{"compound": "Ce9In15Ir", "space_group": "Pmm2", "system": "(100) surface plane", "method": "ML-r2SCAN", "tensile surface stress averaged over directions [N/m]": 0.8}
{"compound": "Sr3CoN3", "space_group": "P6_3/m", "system": "(11-20) surface plane", "method": "ML-r2SCAN", "tensile surface stress averaged over directions [N/m]": 0.6}
{"compound": "Ba2Sn5Te4Au4", "space_group": "Pmn2_1", "system": "(210) surface plane", "method": "ML-r2SCAN", "tensile surface stress averaged over directions [N/m]": 0.4}
{"compound": "Ta3Si2", "space_group": "P4/mbm", "system": "(100) surface plane", "method": "ML-r2SCAN", "tensile surface stress averaged over directions [N/m]": 2.6}
{"compound": "YNiSn", "space_group": "Pnma", "system": "(001) surface plane", "method": "ML-r2SCAN", "tensile surface stress averaged over directions [N/m]": 1.4}
{"compound": "K2RuI6", "space_group": "C2/m", "system": "(11-1) surface plane", "method": "ML-r2SCAN+rVV10", "tensile surface stress averaged over directions [N/m]": 0.1}
{"compound": "CsV(SeO4)2", "space_group": "P-3", "system": "(0001) surface", "method": "ML-r2SCAN+U", "tensile surface stress averaged over directions [N/m]": 0.0}
{"compound": "Cu9Ni6Pt", "space_group": "P4/mmm", "system": "(101) surface", "method": "ML-r2SCAN", "tensile surface stress averaged over directions [N/m]": 1.7}